Estimated by a model fitted to DFT

rhombohedral LaCuO3(11-20)/tetragonal Zr5Te4(100)
functional: surrogate r2SCAN+rVV10
ideal work of separation: 3.65 J/m^2

hafnium(0001) deposited on Zr-terminated orthorhombic perovskite-structured calcium zirconate (010)
functional: surrogate r2SCAN+rVV10
remark: this method failed a lab check: a work of adhesion's change between two substrates
ideal work of separation: 2.18 J/m^2

Fm-3m CoSi2(110) on Fm-3m YH2(111)
functional: surrogate r2SCAN+rVV10
ideal work of separation: 2.31 J/m^2

cubic lead(100)/orthorhombic cadmium diphosphide (010)
functional: surrogate r2SCAN+rVV10
remark: this method failed a lab check: work of separation
ideal work of separation: 0.65 J/m^2

hexagonal cadmium(10-11)/tetragonal indium(110)
functional: surrogate r2SCAN+rVV10
ideal work of separation: 1.04 J/m^2

orthorhombic zirconia(100)/rhombohedral barium hexafluorotitanate (01-12)
functional: surrogate r2SCAN+rVV10
ideal work of separation: 1.16 J/m^2

Pnma Pt2Ge3(100) on Pnma Ni2Si(101)
functional: surrogate r2SCAN+rVV10
ideal work of separation: 2.85 J/m^2

R-3c InBO3(10-14) on P2/c MgWO4(110)
functional: surrogate r2SCAN+rVV10
ideal work of separation: 1.33 J/m^2

tungsten(110) [Im-3m]/tetragonal potassium tetrachloropalladate(II) (100)
functional: surrogate r2SCAN+rVV10
remark: this method failed a lab check: work of separation
ideal work of separation: 0.19 J/m^2

orthorhombic ZrPtGe(100)/orthorhombic RuGa2(111)
functional: surrogate r2SCAN+rVV10
remark: this method failed a lab check: work of separation
ideal work of separation: 3.48 J/m^2

P3121 BaZnO2(01-12) on Pbcn Rh2S3(100)
functional: surrogate r2SCAN+rVV10
ideal work of separation: 1.17 J/m^2

Au(001) on Al2O3(11−20) (corundum structure)
functional: surrogate r2SCAN+rVV10
remark: this method failed a lab check: a work of adhesion's change between two substrates
ideal work of separation: 0.76 J/m^2

cerium(001) deposited on Mo-terminated CuAl2-structured dimolybdenum boride (001)
functional: surrogate r2SCAN+rVV10
remark: this method has passed no lab check, and failed one on pairs that react
ideal work of separation: 3.7 J/m^2

hexagonal cadmium(0001)/tetragonal bismuth oxytelluride (112)
functional: surrogate r2SCAN+rVV10
remark: this method failed a lab check: work of separation
ideal work of separation: 0.65 J/m^2

trigonal titanium ditelluride (0001)/triclinic Te3SeO8(001)
functional: surrogate r2SCAN+rVV10
remark: this method failed a lab check: work of separation
ideal work of separation: 0.19 J/m^2

Pmmn CuTe(001) on R-3m NaRhO2(0001)
functional: surrogate r2SCAN+rVV10
remark: this method failed a lab check: work of separation
ideal work of separation: 0.64 J/m^2

Fm-3m LiBr(100) on C2/m Zn2V2O7(021)
functional: surrogate r2SCAN+rVV10
ideal work of separation: 0.38 J/m^2

hexagonal LiPd(10-11)/tetragonal platinum(II) sulfide (110)
functional: surrogate r2SCAN+rVV10
remark: this method failed a lab check: work of separation
ideal work of separation: 2.32 J/m^2

orthorhombic V3B4(001)/trigonal Sb2Te(0001)
functional: surrogate r2SCAN+rVV10
ideal work of separation: 2.24 J/m^2

P-3m1 Ni2In3(01-11) on Cmcm ScGe(010)
functional: surrogate r2SCAN+rVV10
ideal work of separation: 1.69 J/m^2

tetragonal ruthenium dioxide (110)/hexagonal sodium antimonide (0001)
functional: surrogate r2SCAN+rVV10
remark: this method failed a lab check: work of separation
ideal work of separation: 1.39 J/m^2

hexagonal nickel antimonide (10-10)/trigonal neodymium oxyselenide (0001)
functional: surrogate r2SCAN+rVV10
remark: this method failed a lab check: work of separation
ideal work of separation: 0.54 J/m^2

R-3m RbLuSe2(11-20) on Pnma LaAsTe(101)
functional: surrogate r2SCAN+rVV10
ideal work of separation: 0.58 J/m^2

cubic bismuth ruthenate (110)/cubic sodium bromide (110)
functional: surrogate r2SCAN+rVV10
remark: this method failed a lab check: work of separation
ideal work of separation: 0.77 J/m^2

P63/mmc Ti2AlN(0001) on I4/mcm Fe2B(001)
functional: surrogate r2SCAN+rVV10
ideal work of separation: 5.43 J/m^2

cubic SrMg(110)/hexagonal magnesium diboride (10-10)
functional: surrogate r2SCAN+rVV10
ideal work of separation: 2.84 J/m^2

AgMg(110) deposited on δ-MoN-structured molybdenum mononitride (10−11)
functional: surrogate r2SCAN+rVV10
remark: this method has passed no lab check, and failed one on pairs that react
ideal work of separation: 2.43 J/m^2

cubic HfW2(110)/rhombohedral LaCuO3(10-14)
functional: surrogate r2SCAN+rVV10
ideal work of separation: 5.8 J/m^2

cubic scandium fluoride (110)/rhombohedral aluminum fluoride (10-14)
functional: surrogate r2SCAN+rVV10
ideal work of separation: 1.58 J/m^2

tetragonal BaNb4O6(001)/cubic rubidium chloride (100)
functional: surrogate r2SCAN+rVV10
remark: this method failed a lab check: work of separation
ideal work of separation: 0.44 J/m^2

hexagonal Pd2Ge(11-21)/tetragonal NbPd3(112)
functional: surrogate r2SCAN+rVV10
ideal work of separation: 3.33 J/m^2

CuAu(101) deposited on Ca-terminated orthorhombic perovskite-structured calcium stannate (010)
functional: surrogate r2SCAN+rVV10
remark: this method failed a lab check: a work of adhesion's change between two substrates
ideal work of separation: 0.93 J/m^2